Values estimated by a neural network for possibly hypothetical materials (not first-principles results).

PtSrF<sub>6</sub> (space group R-3) | ML-DFT (r2SCAN) | static permittivity 5.11
Fischer's salt (K<sub>3</sub>CoN<sub>6</sub>O<sub>12</sub>) | ML-r²SCAN+U and HSE06 | static permittivity 5.19
BS (space group P63/mmc) | ML-HSE06+D3 | static permittivity 6.00
TlHO2 (space group Cc) | ML-DFT (r2SCAN) | static permittivity 15.0
Sr<sub>2</sub>RaO<sub>3</sub> (space group Cc) | ML-DFT (r2SCAN) | static permittivity 19.3
AlCuRbCl<sub>6</sub> (space group Pnma) | ML-r²SCAN and HSE06 | static permittivity 5.71
ErNaCl<sub>4</sub> (space group P2/c) | ML-r²SCAN and r²SCAN+rVV10 | static permittivity 6.11
Mg16Al7InAg8Se32 (space group P21/m) | ML-r²SCAN and r²SCAN+rVV10 | static permittivity 8.9
double perovskite IrCaBa<sub>2</sub>O<sub>6</sub> | ML-DFT (r2SCAN) | static permittivity 20.8
Hg<sub>3</sub>Mg<sub>8</sub>Te<sub>8</sub>Se<sub>3</sub> (space group Pmc2<sub>1</sub>) | ML-r²SCAN and r²SCAN+rVV10 | static permittivity 10.0
Li<sub>5</sub>SbS<sub>4</sub> (space group Cmc2<sub>1</sub>) | ML-DFT (r2SCAN) | static permittivity 11.7
GaTbAg<sub>2</sub>O<sub>4</sub> (space group P-3m1) | ML-r²SCANh | static permittivity 11.2
GaSiNiTeAsOs (space group P2<sub>1</sub>/c) | ML-DFT (r2SCAN) | static permittivity 29.7
AlP3O9 (space group C2/m) | ML-r²SCAN+U | static permittivity 5.18
MgSr<sub>2</sub>Se<sub>3</sub> (space group P-3m1) | ML-r²SCAN and r²SCAN+rVV10 | static permittivity 13.4
CeHf3V4Se8O4 (space group Pm-3m) | ML-r²SCAN+U and PBEsol+U | static permittivity 24.1